Neural-network predictions for materials that may not exist:

1. amorphous Y55Ti45 oxide: ML-r2SCAN+rVV10 (remark: a learned potential made the glass) formation energy per atom -3.66 eV atom⁻¹
2. KCaF3 fluoroperovskite in Pm-3m, cubic: ML-r2SCAN meta-GGA hole effective mass 4.3 m0
3. HfZr2N3 in Immm, orthorhombic: ML-r2SCAN meta-GGA bulk elastic modulus 270 GPa
4. Rb2AgTcF8 in Cmmm, orthorhombic: ML-HSE06 hybrid DFT estimated electronic band gap 1.81 eV
5. Ag2MnSnS4 in P-1, triclinic, at 300 kelvin: ML-r2SCAN meta-GGA isotopically pure κph 0.71 W/m·K
6. F-43m TiNiSn(100)/Pm-3m BaSnO3(100) heterostructure: ML-r2SCAN+rVV10 with HSE06 band edges valence-band edge of TiNiSn above that of BaSnO3 2.58 eV
7. orthorhombic YInO3(120) surface: ML-DFT (PBEsol) surface formation energy 1.37 J/m2
8. amorphous zirconium hafnium oxynitride (Zr0.9Hf0.1O1.556N0.296): ML-r2SCAN+rVV10 (remark: a learned potential made the glass) mass density (ρ) 5.98 g/cm^3